Surrogate-model predictions

Calculations on substitutional Al on the Si site and the Na-on-Si substitution on neighbouring sites in β-Si3N4 with surrogate HSE06 (remark: shallow levels aren't counted) yield a -3/-4 ionization level above the VBM of 3.49 eV.

With surrogate HSE06, we obtain for Ga on Si's site next to a vacancy of Si in sinoite (Si2N2O) (remark: shallow levels aren't counted) a ε(+1/0) − E_V of 0.86 eV.

With ML-predicted HSE06, we obtain for a single Co interstitial and Cl occupying one O site on neighbouring sites in α-Al2O3 (R-3c) (remark: shallow levels aren't counted) a location of ε(-1/-2) above the valence band edge of 7.95 eV.

With ML-predicted HSE06, we obtain for the As_Hf-Na_i pair in polar orthorhombic HfO2 (remark: shallow levels aren't counted) a 0/-2 thermodynamic level (from VBM) of 4.58 eV.

With surrogate HSE06, we obtain for the nearest-neighbour configuration of a single Ta atom replacing Zr and one Ta atom in place of a host Zr atom in monoclinic ZrO2 (P21/c) (remark: shallow levels aren't counted) a transition level above valence band (+1/0) of 4.52 eV.

Calculations on silver replacing a boron atom next to a tungsten atom occupying a boron site in BN (F-43m) with ML-predicted HSE06 (remark: shallow levels aren't counted) yield a 0/-1 level, VBM-referenced of 3.7 eV.

Calculations on a Re atom occupying a Si site next to a vacancy on the O site in α-quartz SiO2 with ML-estimated HSE06 (remark: shallow levels aren't counted) yield a transition level above valence band (+2/+1) of 2.32 eV.

With surrogate HSE06, we obtain for the N interstitial with the Li_Ti substitutional defect as its nearest neighbour in tetragonal SrTiO3 (I4/mcm) (remark: shallow levels aren't counted) a +2/+1 level relative to the VBM of 0.87 eV.

With ML-estimated HSE06, we obtain for the Mn_Ga-Na_Ga pair in wurtzite GaN (P63mc) (remark: shallow levels aren't counted) a thermodynamic -2/-3 level above the valence band of 2.95 eV.

With ML-predicted HSE06, we obtain for Cl on C's site next to Sb on Si's site in 4H-SiC (remark: shallow levels aren't counted) a transition level for 0/-1 relative to the VBM of 3.07 eV.

With estimated HSE06, we obtain for a nearest-neighbor pair of a titanium atom occupying a hafnium site and niobium at a hafnium site in HfSiO4 (I41/amd) (remark: shallow levels aren't counted) a transition level above valence band (-1/-2) of 5.45 eV.

With surrogate HSE06, we obtain for H on Ge's site next to In on Ge's site in diamond-cubic Ge (Fd-3m) (remark: shallow levels aren't counted) a ε(-3/-4) referenced to the valence band edge of 0.43 eV.

With ML-estimated HSE06, we obtain for a Li interstitial beside La at a Ti site in anatase (TiO2) (remark: shallow levels aren't counted) a +2/+1 thermodynamic level (from VBM) of 0.85 eV.

With ML-predicted HSE06, we obtain for a nearest-neighbor pair of the S vacancy and a Sn_Mo substitution in 2H-MoS2 (P63/mmc) (remark: shallow levels aren't counted) a thermodynamic -1/-2 level above the valence band of 0.77 eV.

With ML-predicted HSE06, we obtain for interstitial Na next to interstitial Si in silicon (remark: shallow levels aren't counted) a +3/+1 thermodynamic level (from VBM) of 0.16 eV.

With ML-predicted HSE06, we obtain for Sr on Ga's site next to interstitial F in β-Ga2O3 (remark: shallow levels aren't counted) an energy of the +1/0 transition above the valence band top of 0.57 eV.